Compound  Symmetry  Theory  Remark  Result
CdCuLiGeS4(10-1) surface  P-1  ML-r2SCAN meta-GGA  -  surface energy γ 0.4 J/m²
Hf impurity in HCP Co at T = 500 K  -  ML-r2SCAN meta-GGA  -  free energy change per solute atom on segregation from the bulk to grain boundaries -0.7 eV
Na3U4Mg12  Im-3  ML-r2SCAN meta-GGA  -  predicted energy gap 0.0 eV
Sn6SO  Pnna  ML-r2SCAN meta-GGA  -  ΔHf -0.3 eV/atom
HfMo2/β-Ga2O3 (100) contact  -  ML-r²SCAN with HSE06 band edges  this method failed a lab check  n-type SBH 0.2 eV
RhSrP2  Cmcm  ML-r2SCAN meta-GGA  -  predicted energy gap 0.0 eV
TiGdBa3S6  R-3c  ML-r2SCAN meta-GGA  -  hole effective mass mh* 6 m₀
GaCe  Cmcm  ML-r2SCAN meta-GGA  -  predicted energy gap 0.0 eV